Machine-learning estimates, not calculations

{"formula": "L12 NbRh₃(100)/kesterite-type Cu₂ZnSnS₄(100)", "xc": "ML-predicted r2SCAN+rVV10", "remark": "this method failed a lab check: work of separation", "W_sep [J m-2]": 2.91}
{"formula": "MgCu2-type ScNi₂(110)/hexagonal TlInS₂(0001)", "xc": "ML-predicted r2SCAN+rVV10", "remark": "this method failed a lab check: work of separation", "W_sep [J m-2]": 1.55}
{"formula": "cubic ScS(100)/B32 LiGa(110)", "xc": "ML-predicted r2SCAN+rVV10", "W_sep [J m-2]": 1}
{"formula": "cubic RbI(110)/orthorhombic GdAlO₃(001)", "xc": "ML-predicted r2SCAN+rVV10", "W_sep [J m-2]": 0.36}
{"formula": "cubic Fe(100)/cubic BaNbO₃(100)", "xc": "ML-predicted r2SCAN+rVV10", "W_sep [J m-2]": 3.8}
{"formula": "cubic HfB₁₂(100)/orthorhombic YGe(001)", "xc": "ML-predicted r2SCAN+rVV10", "W_sep [J m-2]": 2.53}
{"formula": "Cmcm TiSi2(010) on Cmcm InPO4(011)", "xc": "ML-predicted r2SCAN+rVV10", "remark": "this method failed a lab check: work of separation", "W_sep [J m-2]": 1.92}
{"formula": "cubic Laves phase LuIr₂(111)/trigonal V₆C₅(0001)", "xc": "ML-predicted r2SCAN+rVV10", "W_sep [J m-2]": 5.41}
{"formula": "hexagonal YSF(0001)/cubic HgF₂(111)", "xc": "ML-predicted r2SCAN+rVV10", "W_sep [J m-2]": 1.1}
{"formula": "orthorhombic SrSn(111)/cubic ErAuSn(110)", "xc": "ML-predicted r2SCAN+rVV10", "remark": "this method failed a lab check: work of separation", "W_sep [J m-2]": 1.48}
{"formula": "R32 Ni3Se2(10-11) on I4/mcm Zr2Si(001)", "xc": "ML-predicted r2SCAN+rVV10", "W_sep [J m-2]": 3.31}
{"formula": "hexagonal Zr₅Al₃C(0001)/B3 BeTe(111)B", "xc": "ML-predicted r2SCAN+rVV10", "remark": "this method failed a lab check: work of separation", "W_sep [J m-2]": 2.33}
{"formula": "hexagonal Nb₄AlC₃(0001)/tetragonal YB₄(100)", "xc": "ML-predicted r2SCAN+rVV10", "W_sep [J m-2]": 3.02}
{"formula": "rhombohedral As(0001)/trigonal TiTe₂(0001)", "xc": "ML-predicted r2SCAN+rVV10", "W_sep [J m-2]": 0.43}
{"formula": "anti-Ruddlesden-Popper Na₄OI₂(001)/zircon-type HfSiO₄(110)", "xc": "ML-predicted r2SCAN+rVV10", "W_sep [J m-2]": 0.35}
{"formula": "CsCl-type HoRh(110)/monoclinic Ag₂SiS₃(001)", "xc": "ML-predicted r2SCAN+rVV10", "remark": "this method failed a lab check: work of separation", "W_sep [J m-2]": 1.86}
{"formula": "hexagonal YB₂(112̄0)/cubic Ge(100)", "xc": "ML-predicted r2SCAN+rVV10", "remark": "this method failed a lab check: work of separation", "W_sep [J m-2]": 2.31}
{"formula": "body-centered cubic Mo(111)/tetragonal Si₃Ge(110) [diamond structure (100)]", "xc": "ML-predicted r2SCAN+rVV10", "remark": "this method failed a lab check: work of separation", "W_sep [J m-2]": 4.15}
{"formula": "pyrochlore Bi₂Ru₂O₇(111)/cubic GeTe(111)", "xc": "ML-predicted r2SCAN+rVV10", "remark": "this method failed a lab check: work of separation", "W_sep [J m-2]": 1.08}
{"formula": "Rh(111)/Ta-terminated tungsten carbide-type TaN(101̄1) interface", "xc": "ML-predicted r2SCAN+rVV10", "remark": "this method has passed no lab check, and failed one on pairs that react", "W_sep [J m-2]": 5.15}
{"formula": "trigonal Ta₂C(011̄1)/hexagonal NbAu₂(101̄0)", "xc": "ML-predicted r2SCAN+rVV10", "W_sep [J m-2]": 4.77}
{"formula": "Fe(110) on Mo-ended SrMoO3(001) (cubic perovskite structure)", "xc": "ML-predicted r2SCAN+rVV10", "remark": "this method has passed no lab check, and failed one on pairs that react", "W_sep [J m-2]": 2.85}
{"formula": "hexagonal NbB₂(0001)/monoclinic Te₂O₅(100)", "xc": "ML-predicted r2SCAN+rVV10", "remark": "this method failed a lab check: work of separation", "W_sep [J m-2]": 4.21}
{"formula": "orthorhombic PtGe(001)/cubic C(111)", "xc": "ML-predicted r2SCAN+rVV10", "remark": "this method failed a lab check: work of separation", "W_sep [J m-2]": 3.36}